Machine-learning estimates, not calculations

Calculations on a nearest-neighbor Nᵢ–Be_Si pair in 4H-silicon carbide with ML-HSE06 yield a pairing energy (Be_Si[2-] + Nᵢ[0] → (Be_Si–Nᵢ)[2-], positive if bound) of 0.95 eV. With surrogate HSE06, we obtain for interstitial Be next to interstitial Si in diamond cubic Si (Fd-3m) a pairing energy (neutral defects, positive if bound) of 2.11 eV. With ML-estimated HSE06, we obtain for a nearest-neighbor Na_Zr–Al_Hf pair in monoclinic ordered Hf₀.₅Zr₀.₅O₂ (#7) (atomically ordered alloy) a pairing energy (Al_Hf[0] + Na_Zr[0] → (Al_Hf–Na_Zr)[0], positive if bound) of 1.4 eV. Calculations on Be on Ge's site next to interstitial Li in diamond-cubic Ge (Fd-3m) with ML-predicted HSE06 yield a pairing energy (Fermi level at the conduction band minimum, positive if bound) of 0.65 eV. Calculations on a nearest-neighbor Zn_Zr–Nb_Zr pair in m-zirconia with ML-predicted HSE06 yield a pairing energy (neutral defects, positive if bound) of 3.05 eV. With ML-predicted HSE06, we obtain for a nearest-neighbor Mnᵢ–V_S pair in cubic zinc sulfide a pairing energy (neutral defects, positive if bound) of 1.65 eV. With ML-predicted HSE06, we obtain for Ga on Cd's site next to Hf on Cd's site in zinc-blende CdTe (F-43m) a pairing energy (Fermi level in the middle of the gap, positive if bound) of -0.44 eV. With surrogate HSE06, we obtain for a nearest-neighbor P_Si–Li_Si pair in α-quartz silica a pairing energy (Li_Si[0] + P_Si[+] → (Li_Si–P_Si)[+], positive if bound) of 1.31 eV. With ML-estimated HSE06, we obtain for a nearest-neighbor O_Ga–B_In pair in monoclinic IGZO (#10) (atomically ordered alloy) a pairing energy (B_In[0] + O_Ga[+] → (B_In–O_Ga)[+], positive if bound) of 0.62 eV. Calculations on a nearest-neighbor V_O–Lu_In pair in cubic indium oxide with surrogate HSE06 yield a pairing energy (Lu_In[0] + V_O[2+] → (Lu_In–V_O)[2+], positive if bound) of -0.15 eV. Calculations on a nearest-neighbor Hf_Al–Be_Al pair in alpha-alumina (#167) with ML-HSE06 yield a pairing energy (Be_Al[-] + Hf_Al[-] → (Be_Al–Hf_Al)[2-], positive if bound) of 0.08 eV. With ML-predicted HSE06, we obtain for a nearest-neighbor Cᵢ–Ba_Zn pair in B4 zinc oxide a pairing energy (Ba_Zn[0] + Cᵢ[+] → (Ba_Zn–Cᵢ)[+], positive if bound) of 0.24 eV. Calculations on Mg on B's site next to Y on B's site in h-BN (P63/mmc) with surrogate HSE06 yield a pairing energy (neutral defects, positive if bound) of 1.33 eV. Calculations on Be on Ce's site next to K on Ce's site in ceria (CeO2) (Fm-3m) with surrogate HSE06 yield a pairing energy (Be_Ce[+] + K_Ce[0] → (Be_Ce–K_Ce)[+], positive if bound) of 1.69 eV. Calculations on a nearest-neighbor Ti_W–Na_W pair in 2H-tungsten disulfide (#194) with ML-estimated HSE06 yield a pairing energy (Fermi level at the valence band maximum, positive if bound) of 0.95 eV. Calculations on a nearest-neighbor Si_N–B_Ga pair in hexagonal gallium nitride with estimated HSE06 yield a pairing energy (B_Ga[0] + Si_N[+] → (B_Ga–Si_N)[+], positive if bound) of 1.4 eV. Calculations on Br on Ge's site next to interstitial F in zinc-blende SiGe (F-43m) (an ordered alloy) with ML-predicted HSE06 yield a pairing energy (Fermi level at the valence band maximum, positive if bound) of 0.98 eV. Calculations on a nearest-neighbor Beᵢ–S_O pair in monoclinic hafnium oxide (#14) with surrogate HSE06 yield a pairing energy (S_O[6+] + Beᵢ[2+] → (S_O–Beᵢ)[8+], positive if bound) of -2.08 eV. Calculations on a nearest-neighbor Cuᵢ–P_O pair in monoclinic gallium oxide with surrogate HSE06 yield a pairing energy (P_O[3+] + Cuᵢ[+] → (P_O–Cuᵢ)[4+], positive if bound) of -0.32 eV. With ML-HSE06, we obtain for a nearest-neighbor Ge_Ga–Ga_As pair in zinc-blende gallium arsenide a pairing energy (Ga_As[-] + Ge_Ga[+] → (Ga_As–Ge_Ga)[0], positive if bound) of 0.84 eV. Calculations on a nearest-neighbor C_Si–C_N pair in beta-silicon nitride with ML-predicted HSE06 yield a pairing energy (C_N[+] + C_Si[+] → (C_N–C_Si)[2+], positive if bound) of 2.22 eV. With ML-predicted HSE06, we obtain for a nearest-neighbor N_P–Ga_In pair in zinc-blende indium phosphide a pairing energy (Ga_In[0] + N_P[0] → (Ga_In–N_P)[0], positive if bound) of -0.11 eV. With ML-estimated HSE06, we obtain for a nearest-neighbor Feᵢ–Mg_Zn pair in zinc-blende ZnSe a pairing energy (Mg_Zn[0] + Feᵢ[0] → (Mg_Zn–Feᵢ)[0], positive if bound) of 0.13 eV. Calculations on a nearest-neighbor V_N–W_Al pair in wurtzite aluminum nitride with estimated HSE06 yield a pairing energy (W_Al[0] + V_N[+] → (W_Al–V_N)[+], positive if bound) of 1.78 eV.